crystal	space group	theory	mean electron effective mass [electron masses]
RbVO(SO4)2	P212121	ML-r2SCAN+rVV10	3.9
Ca4U2TlInO12	Pc	ML-r2SCAN+U	19.7
TlCr(AsO4)2	I-4m2	ML-r2SCAN+U	1.50
Rb2Cu2TiTe4	P42/mcm	ML-r2SCAN+rVV10	0.97